Within ML-r2SCAN, the (001) surface plane of ZnScGaTiO6 (#2) (from the bulk band edges) is found to have an E_vac − E_VBM of 6.84 eV. Pt3Zn on AlN(10-10) was studied in ML-r2SCAN, where its interface energy per unit area equals 1.92 J/m². Within ML-PBEsol + SOC, Hf6MnFe2Cu3Ir3 (P21/m) is found to have an intrinsic resistivity at 300 K of 67 μΩ·cm. Within ML-HSE06, V6Sn2Mo9S19 (#146) is found to have an estimated band gap of 0.97 eV.